# A fitted model's guesses for possibly hypothetical materials (not calculations)

Calculations on Sn on In's site in AgAuIn2S4 (Fmm2) with ML-HSE06 hybrid DFT (remark: further charges may be stable) yield a transition level above valence band (0/-1) of 1.58 eV.
Calculations on C on P's site in MgGeP2 (I-42d) with ML-HSE06 hybrid DFT (remark: further charges may be stable) yield a transition level above valence band (0/-1) of 0.23 eV.
With ML-r2SCAN with HSE06 band edges, we obtain for a Li-on-Sr substitution in Sr₃InRhO₆ (R3̄c, rhombohedral) (remark: further charges may be stable) a transition level above valence band (0/-1) of 0.93 eV.
With ML-DD-RSH-CAM, we obtain for a Sm-on-Zr substitution in Ag₂Zr(SeO₃)₂F₂ (Cmce, orthorhombic) (remark: further charges may be stable; 4f levels left out) a transition level above valence band (0/-1) of 1.50 eV.
Calculations on a native F interstitial in Ba₄HfTe₂F₈ (P1, triclinic) with ML-r2SCAN+rVV10 with HSE06 band edges (remark: further charges may be stable) yield a transition level above valence band (0/-1) of 0.56 eV.
Calculations on an O-on-Sb substitution in Ga₂AlSb₃ (I4̄m2, tetragonal) with ML-r2SCAN+rVV10 with HSE06 band edges (remark: further charges may be stable) yield a transition level above valence band (0/-1) of 0.37 eV.
Calculations on a Be-on-B substitution in Sr₇Zr(BO₃)₆ (R3̄, rhombohedral) with ML-r2SCAN with HSE06 band edges (remark: further charges may be stable) yield a transition level above valence band (0/-1) of 1.47 eV.
With ML-r2SCAN with HSE06 band edges, we obtain for a Nd-site vacancy in Nd₃AsTe₃ (I4₁32, cubic) (remark: further charges may be stable; 4f levels left out) a transition level above valence band (0/-1) of 0.19 eV.
Calculations on an O-on-Se substitution in Cr₂SiSe₅ (P1̄, triclinic) with ML-r2SCAN+rVV10 with HSE06 band edges (remark: further charges may be stable) yield a transition level above valence band (0/-1) of 1.36 eV.
With ML-DD-RSH-CAM, we obtain for a K-on-Ba substitution in Ba₂ZrO₄ (I4/mmm, tetragonal) (remark: further charges may be stable) a transition level above valence band (0/-1) of 1.74 eV.
With ML-r2SCAN with HSE06 band edges, we obtain for interstitial Al in Ba3Al2As4 (P222) (remark: further charges may be stable) a transition level above valence band (0/-1) of 1.41 eV.
Calculations on Cr on Ge's site in GeC (P3m1) with ML-HSE06 hybrid DFT (remark: further charges may be stable) yield a transition level above valence band (0/-1) of 2.01 eV.
Calculations on Nb on W's site in WMoS4 (Cmm2) with ML-HSE06 hybrid DFT (remark: further charges may be stable) yield a transition level above valence band (0/-1) of 0.09 eV.
With ML-HSE06 hybrid DFT, we obtain for a H-site vacancy in C₇H₁₀Ga₃FNO₁₂P₃ (P1̄, triclinic) (remark: further charges may be stable) a transition level above valence band (0/-1) of 4.29 eV.
Calculations on an Ag-site vacancy in Ba₄AgAuO₆ (Cmcm, orthorhombic) with ML-HSE06 hybrid DFT (remark: further charges may be stable) yield a transition level above valence band (0/-1) of 0.51 eV.
With ML-HSE06 hybrid DFT, we obtain for a Sb-on-Sn substitution in barium hexafluorostannate (R3̄, rhombohedral) (remark: further charges may be stable) a transition level above valence band (0/-1) of 5.83 eV.
Calculations on an O-site vacancy in lutetium sesquioxide (C2/m, monoclinic) with ML-DD-RSH-CAM (remark: further charges may be stable) yield a transition level above valence band (0/-1) of 6.26 eV.
With ML-r2SCAN with HSE06 band edges, we obtain for a F-on-O substitution in ordered Ba₀.₈₇₅Sr₀.₁₂₅Al₂O₄ (P1, triclinic) (remark: further charges may be stable) a transition level above valence band (0/-1) of 5.24 eV.
With ML-HSE06 hybrid DFT, we obtain for interstitial O in (H3O)LiSO4 (Pna21) (remark: further charges may be stable) a transition level above valence band (0/-1) of 2.91 eV.
With ML-HSE06 hybrid DFT, we obtain for a N-on-Se substitution in Rb₃SnPSe₇ (P1̄, triclinic) (remark: further charges may be stable) a transition level above valence band (0/-1) of 1.05 eV.
With ML-HSE06 hybrid DFT, we obtain for a Ni-on-Cd substitution in Ag₂CdSiSe₂S₂ (C2, monoclinic) (remark: further charges may be stable) a transition level above valence band (0/-1) of 1.19 eV.
With ML-r2SCAN with HSE06 band edges, we obtain for a native O interstitial in Na₅Li₅Sb₂Se₅O₅ (P31m, trigonal) (remark: further charges may be stable) a transition level above valence band (0/-1) of 1.52 eV.
Calculations on an In-on-S antisite in silver indium disulfide (I4̄2d, tetragonal) with ML-HSE06 hybrid DFT (remark: further charges may be stable) yield a transition level above valence band (0/-1) of 1.57 eV.
With ML-DD-RSH-CAM, we obtain for Zn on As's site in CaZn2As2 (P-3m1) (remark: further charges may be stable) a transition level above valence band (0/-1) of 0.73 eV.